Neural-network predictions (not calculations)

When a Te antisite on the Mg site (Te<sub>Mg</sub>) in MgBe<sub>3</sub>TeSe<sub>3</sub> (Pmn2<sub>1</sub>, No. 31) is calculated with ML-HSE06 hybrid DFT (remark: further charges may be stable), the (0/1+) donor level above the valence band is 0.95 eV.
We ran ML-r2SCAN+rVV10 with HSE06 band edges on a Bi<sub>2</sub>Al<sub>4</sub>O<sub>9</sub>(010)/hafnium triselenide (001) stack and found that its valence band offset ΔE<sub>v</sub> (positive if lower in HfSe<sub>3</sub>) is -0.78 eV.
We ran ML-r2SCAN meta-GGA on Ta3Sb on amorphous Al2O3 (remark: a learned potential made the glass; this method failed a lab check) and found that its Φ<sub>m</sub>,eff is 4.30 eV.
We ran ML-r2SCAN+rVV10 with HSE06 band edges on the cobalt aluminide (110)–Hf-terminated strontium hafnate (101) interface and found that its n-type Schottky barrier height is 2.63 eV.
When a neutral N vacancy in KTi18V3N13 (P2/m) (N-rich) is calculated with ML-r2SCAN meta-GGA, the E<sub>form</sub> is 3.68 eV.
When (Si<sub>0.52</sub>Hf<sub>0.48</sub>)O<sub>2</sub> glass is calculated with ML-r2SCAN+rVV10 (remark: a learned potential made the glass), the Young's modulus is 88 GPa.
We ran ML-r2SCAN meta-GGA on Ba<sub>2</sub>Ca (I4/mmm, No. 139) and found that its bulk modulus K is 10.2 GPa.
When Tb<sub>2</sub>HfO<sub>5</sub> (Pnma, No. 62) is calculated with ML-r2SCAN meta-GGA (remark: without LO-TO splitting), the highest phonon wavenumber at q = 0 (without LO–TO splitting) is 761 cm^-1.